ML-r2SCAN gives Ca4Hf9Ti3C8N8 (R-3m) a shear modulus μ of 161 GPa.
ML-HSE06 predicts that RbNaCaLu₄O₈ (P2₁/m) has an estimated bandgap of 5.3 eV.
an ML model of a learned potential gives amorphous Si₂₆.₁Sc₁₃.₅O₃₆.₂N₂₄.₂ a density (d) of 3.0 g/cc.
ML-r2SCAN+rVV10 with HSE06 band edges predicts that rhombohedral YOF(0001) grown on cubic MgAl₂O₄(111) has a band offset VBM(YOF) − VBM(MgAl₂O₄) of -1.1 eV.
ML-HSE06 gives NaLaTa2O7 (Imma) an optical dielectric constant of 4.2.
ML-r2SCAN+rVV10 gives orthorhombic Al₄CO₄(110) with a monoclinic TiS₃(001) overlayer (remark: this method failed a lab check) an interfacial work of separation of 0.3 J/m2.
ML-r2SCAN+rVV10 with HSE06 band edges gives Cu3Au(111) on CaMoO4(001) (scheelite structure) an n-SBH of 0.7 eV.
ML-r2SCAN+rVV10 with HSE06 band edges predicts that a CoSi₂(111) contact to ML GaS (remark: this method failed a lab check) has an n-SBH of 1.6 eV.
ML-r2SCAN with HSE06's shift gives amorphous indium tin gallium tungsten oxide (In₀.₃₁Sn₀.₂₈Ga₀.₂₂W₀.₁₉O₁.₉₂₅) (remark: a learned potential made the glass; this method failed a lab check) an estimated Tauc optical gap of 3.4 eV.
ML-r2SCAN with HSE06 band edges predicts that a N_O center in calcium orthogermanate (P2₁/c) (remark: further charges may be stable) has a charge-state transition level (+1/0) referenced to the VBM of 1.9 eV.
ML-HSE06 gives LaNiAs2Ru (Cm) an estimated bandgap of 0.0 eV.
ML-HSE06 with spin–orbit coupling predicts that Si0.4375Ge0.5Sn0.0625/Si on Ge(110) (remark: this method failed a lab check) has a band offset VBM(Si₀.₄₃₇₅Ge₀.₅Sn₀.₀₆₂₅) − VBM(Si) of 0.3 eV.
ML-HSE06 with spin–orbit coupling predicts that the Al₀.₈₇₅Ga₀.₁₂₅P₀.₆₈₇₅Sb₀.₃₁₂₅/InGaAs (43.75% In) interface grown on AlP₀.₈₁₂₅Sb₀.₁₈₇₅(001) (remark: this method failed a lab check) has a band offset CBM(In₀.₄₃₇₅Ga₀.₅₆₂₅As) − CBM(Al₀.₈₇₅Ga₀.₁₂₅P₀.₆₈₇₅Sb₀.₃₁₂₅) of -0.2 eV.
ML-BEEF-vdW, on RPBE's structures predicts that the (10-10) Y₂₁Sc₃Si₄S₂₀ surface (P-6m2) has a BEEF-vdW oxygen adsorption energy E_ads of -2.4 eV.
ML-HSE06 predicts that RuZnMn (I4/mmm) has an estimated bandgap of 0.0 eV.
ML-r2SCAN gives Ti₇IrO₁₆ (C2) a bulk modulus K of 219 GPa.